1. Ag₃Pd₁₂V (space group P4/mmm, No. 123), (001) face: ML-RPBE OOH adsorption energy (RPBE) 3.94 eV
2. ZrIr3 (space group Pm-3m), (111) surface: ML-RPBE N adsorption energy (RPBE) -0.69 eV
3. Zn₂Mg₄Ca (space group Cmmm, No. 65), (131) face: ML-RPBE OH adsorption energy (RPBE) -1.46 eV
4. Mn₂O (space group C2/m, No. 12), (001) face: ML-r²SCAN NH₂ adsorption energy (r2SCAN) -0.70 eV
5. Al₃Np (space group Pm3̄m, No. 221), (110) face: ML-RPBE O adsorption energy (RPBE) -1.71 eV
6. Au₅Cu₆ (space group C2/c, No. 15), (112) face: ML-RPBE O adsorption energy (RPBE) 1.30 eV
7. Sn₃Bi₂S₆ (space group R3̄m, No. 166), (0001) face: ML-r²SCAN ΔE_H* (r2SCAN) 0.92 eV
8. Sn₂RbCsP₂ (space group P2₁/m, No. 11), (001) face: an ML model of the study of adsorption in HSE06 (starting from r2SCAN's structures) ΔE_H* (HSE06) 0.49 eV
9. Pt₇Cu₄ (space group P1̄, No. 2), (112) face: ML-RPBE O adsorption energy (RPBE) 1.09 eV
10. Rh₄MgY₃ (space group R3̄m, No. 166), (101̄1) face: ML-r²SCAN ΔE_H* (r2SCAN) -0.85 eV
11. AuMg₂Y₂ (space group Cmmm, No. 65), (010) face: ML-r²SCAN ΔE_H* (r2SCAN) -0.73 eV
12. Sn₆Ni₄Y (space group I4̄2m, No. 121), (102) face: ML-RPBE H adsorption energy (RPBE) -0.17 eV
13. TlTa₃La (space group P4/nmm, No. 129), (001) face: an ML model of the study of adsorption in HSE06+D4 (starting from r2SCAN's structures) H* adsorption energy ΔE_ads (hybrid DFT, HSE06+D4) -0.40 eV
14. In2TeS5 (space group Pnma), (001) surface: an ML model of the study of adsorption in HSE06 (starting from r2SCAN+rVV10's structures) ΔE_S* (HSE06) 1.04 eV
15. Cu₄LuGe₂ (space group P4₂/mnm, No. 136), (221) face: ML-r²SCAN ΔE_S* (r2SCAN) -2.04 eV
16. SnCuMg (space group Pnma, No. 62), (100) face: ML-RPBE OH adsorption energy (RPBE) -1.07 eV
17. defect chalcopyrite In₂HgSe₄, (110) face: an ML model of the study of adsorption in HSE06 (starting from r2SCAN+rVV10's structures) HSE06 adsorption energy of CO -0.18 eV
18. FeMg₁₃ (space group C2/m, No. 12), (310) face: an ML model of the study of adsorption in HSE06+D4 (starting from r2SCAN+rVV10's structures) O* adsorption energy ΔE_ads (hybrid DFT, HSE06+D4) -2.06 eV
19. ZnAuLaSr (space group F4̄3m, No. 216), (311) face: ML-r²SCAN ΔE_F* (r2SCAN) -3.00 eV
20. YSc5Al6 (space group Immm), (011) surface: ML-RPBE OH adsorption energy (RPBE) -1.98 eV
21. double perovskite MoMgBa₂O₆, (110) face: an ML model of the study of adsorption in HSE06+D4 (starting from r2SCAN's structures) CO adsorption energy (HSE06+D4) -0.71 eV
22. SnRb₃Cs₂P₃ (space group P2₁/c, No. 14), (100) face: an ML model of the study of adsorption in HSE06+D4 (starting from r2SCAN's structures) S* adsorption energy ΔE_ads (hybrid DFT, HSE06+D4) -1.58 eV
23. ScNbO4 (space group P2/c), (010) surface: ML-r²SCAN NH₃ adsorption energy (r2SCAN) -1.10 eV
24. VTi₄N₅ (space group Immm, No. 71), (101) face: ML-r²SCAN ΔE_F* (r2SCAN) -1.98 eV